Estimated by a model fitted to DFT

Within ML-estimated r2SCAN+rVV10, the hafnium monosilicide (111)–cadmium(0001) interface (remark: this method has passed no lab check, and failed one on pairs that react) is found to have an ideal work of separation of 1.62 J m-2.
Within ML-estimated r2SCAN+rVV10, the Cu$_{3}$Au(100)/indium tantalate (110) interface (remark: this method failed a lab check: work of separation) is found to have an ideal work of separation of 1.57 J m-2.
the HfW$_{2}$(100)/CoPt(101) interface was studied in ML-estimated r2SCAN+rVV10, where its ideal work of separation equals 4.49 J m-2.
the titanium(10$\bar{1}$1)/holmium(10$\bar{1}$0) interface was studied in ML-estimated r2SCAN+rVV10, where its ideal work of separation equals 3.16 J m-2.
Within ML-estimated r2SCAN+rVV10, P6222 TaGe2(10-10) on I4/mmm La2O2Te(102) (remark: this method failed a lab check: work of separation) is found to have an ideal work of separation of 1.33 J m-2.
Within ML-estimated r2SCAN+rVV10, P6/mmm YSi2(10-11) on Pm-3m Sr3BiN(110) (remark: this method failed a lab check: work of separation) is found to have an ideal work of separation of 0.73 J m-2.
Within ML-estimated r2SCAN+rVV10, the AlB2-type yttrium disilicide (10$\bar{1}$1)/Nb$_{2}$AlC(0001) interface is found to have an ideal work of separation of 3.84 J m-2.
the Ti$_{6}$O(0001)/tungsten carbide (11$\bar{2}$0) interface was studied in ML-estimated r2SCAN+rVV10, where its ideal work of separation equals 6.38 J m-2.
the titanium dioxide (100) (P4$_{2}$/mnm)/bismuth oxide (010) interface was studied in ML-estimated r2SCAN+rVV10, where its ideal work of separation equals 0.55 J m-2.
Within ML-estimated r2SCAN+rVV10, Pm-3m Ni3Ge(100) on Im-3m Nb(110) is found to have an ideal work of separation of 5.13 J m-2.
Within ML-estimated r2SCAN+rVV10, Ia-3 Dy2O3(110) on Ia-3 Gd2O3(110) is found to have an ideal work of separation of 2.59 J m-2.
the chromium(110)/barium fluoride (111) interface was studied in ML-estimated r2SCAN+rVV10 (remark: this method failed a lab check: work of separation), where its ideal work of separation equals 0.66 J m-2.
the aluminum(111)/scandium disilicate (110) interface was studied in ML-estimated r2SCAN+rVV10 (remark: this method failed a lab check: work of separation), where its ideal work of separation equals 0.7 J m-2.
P-3m1 PdTe2(0001) on P63/mmc WSe2(0001) was studied in ML-estimated r2SCAN+rVV10 (remark: this method failed a lab check: work of separation), where its ideal work of separation equals 0.33 J m-2.
the niobium carbide (100)/dinickel germanide (001) interface was studied in ML-estimated r2SCAN+rVV10, where its ideal work of separation equals 2.76 J m-2.
Within ML-estimated r2SCAN+rVV10, the Ti$_{2}$Se(100)/V$_{3}$Ge(110) interface is found to have an ideal work of separation of 4.07 J m-2.
Within ML-estimated r2SCAN+rVV10, the monoclinic molybdenum dioxide (010)/beryllium(0001) interface is found to have an ideal work of separation of 3.15 J m-2.
the trititanium aluminide (0001)/LaCd(111) interface was studied in ML-estimated r2SCAN+rVV10, where its ideal work of separation equals 2.56 J m-2.
Within ML-estimated r2SCAN+rVV10, the magnesium sulfide (100)/CaCd$_{2}$As$_{2}$(0001) interface is found to have an ideal work of separation of 0.58 J m-2.
the chromium aluminum carbide (0001)/lead selenide (110) interface was studied in ML-estimated r2SCAN+rVV10 (remark: this method failed a lab check: work of separation), where its ideal work of separation equals 2.34 J m-2.
the copper monotelluride (001)/lanthanum oxytelluride (101) interface was studied in ML-estimated r2SCAN+rVV10 (remark: this method failed a lab check: work of separation), where its ideal work of separation equals 0.46 J m-2.
Within ML-estimated r2SCAN+rVV10, the germanium(110)/cobalt sulfarsenide (120) interface is found to have an ideal work of separation of 1.27 J m-2.
Within ML-estimated r2SCAN+rVV10, P4/nmm Ba2OTe(001) on Pa-3 MgTe2(100) is found to have an ideal work of separation of 0.37 J m-2.
Within ML-estimated r2SCAN+rVV10, the AuZn(111)/MgAu(100) interface is found to have an ideal work of separation of 2.45 J m-2.
Within ML-estimated r2SCAN+rVV10, the barium triselenide (100)/hexagonal cadmium selenide (0001)A interface is found to have an ideal work of separation of 0.76 J m-2.
the CaZn$_{2}$P$_{2}$(10$\bar{1}$1)/silicon disulfide (010) interface was studied in ML-estimated r2SCAN+rVV10, where its ideal work of separation equals 0.26 J m-2.
the Ta$_{3}$Al$_{2}$C(110)/trinickel silicide (100) interface was studied in ML-estimated r2SCAN+rVV10, where its ideal work of separation equals 4.98 J m-2.
P63/mmc La(0001) on P63/mmc Re(0001) was studied in ML-estimated r2SCAN+rVV10, where its ideal work of separation equals 3.35 J m-2.
the PtAl(111)/gallium(II) sulfide (0001) interface was studied in ML-estimated r2SCAN+rVV10 (remark: this method failed a lab check: work of separation), where its ideal work of separation equals 0.93 J m-2.
Within ML-estimated r2SCAN+rVV10, the hafnium monosilicide (001)/zirconium monosulfide (001) interface is found to have an ideal work of separation of 1.45 J m-2.
Within ML-estimated r2SCAN+rVV10, the Cu$_{3}$Au(110)/tetrapalladium sulfide (100) interface is found to have an ideal work of separation of 3.32 J m-2.
the c-BN(100)/terbium nitride (100) interface was studied in ML-estimated r2SCAN+rVV10, where its ideal work of separation equals 4.76 J m-2.